Estimates for ideal, clean interfaces

At the ML-predicted r2SCAN+rVV10 level, NdCd(111)/Ta$_{5}$N$_{6}$(0001) shows a W$_{sep}$ of 3.45 J/m².

According to ML-predicted r2SCAN+rVV10, Ti$_{2}$N(111)/KAuO$_{2}$(011) (remark: this method failed a lab check: work of separation) has a W$_{sep}$ of 5.18 J/m².

At the ML-predicted r2SCAN+rVV10 level, LaTaO$_{4}$(100)/Ag$_{2}$ZnSnS$_{4}$(001) shows a W$_{sep}$ of 0.74 J/m².

According to ML-predicted r2SCAN+rVV10, Nb$_{3}$Te$_{4}$(10$\bar{1}$0)/RbNdSe$_{2}$(0001) (remark: this method failed a lab check: work of separation) has a W$_{sep}$ of 0.34 J/m².

At the ML-predicted r2SCAN+rVV10 level, TaTe$_{4}$(110)/Pt(100) shows a W$_{sep}$ of 2.08 J/m².

At the ML-predicted r2SCAN+rVV10 level, Nd(0001)/IrSi(101) shows a W$_{sep}$ of 3.37 J/m².

According to ML-predicted r2SCAN+rVV10, V$_{3}$Sn(110)/ZrRh$_{3}$(111) has a W$_{sep}$ of 5.03 J/m².

According to ML-predicted r2SCAN+rVV10, LaZn$_{5}$(0001)/In(110) has a W$_{sep}$ of 1.82 J/m².